* O4PdSe (Ibam): ML-r2SCAN+rVV10 me* 2.31 m_0
* Nb2O9Sr4 (P-3c1): ML-DD-r2SCANH with spin-orbit coupling predicted electronic band gap 6.62 eV
* NaFe(SO4)F·2H2O (P21/m): ML-HSE electronic dielectric constant 2.35
* Ga4Ru5Zr(212) (P4/mmm): ML-RPBE hydrogen adsorption energy calculated with the RPBE functional -0.64 eV
* As3In7S6SeZn3 (P-1): ML-r²SCAN clamped-ion permittivity ε∞ computed with the r2SCAN functional 7.99
* GaO9Pa3(010) (Cc): ML-r²SCAN IP 6.78 eV
* AlB3GaReRh2 (P3m1): ML-r²SCAN bulk modulus B 232 GPa
* BaMg3S4TeV (P6_3/mmc): ML-r²SCAN electronic dielectric constant 5.80